| Formula | Space group | Case | Functional | Remark | Result |
|---|---|---|---|---|---|
| amorphous Ge80Al20 oxide | - | - | ML-DFT (r2SCAN) | a learned potential made the glass | static dielectric constant 6.26 |
| AuPd4In3 | I4/mmm | - | ML-DFT (r2SCAN) | - | ħω_p 6.55 eV |
| Ba₃Ca₃MnSn₅O₁₈ | P2₁/m, No. 11 | (320)-oriented surface | ML-DFT (r2SCAN) | - | ionisation energy 5.02 eV |
| C₄H₈O₈V | Aea2, No. 41 | - | ML-r²SCAN+U+rVV10 | - | estimated E_g 2.62 eV |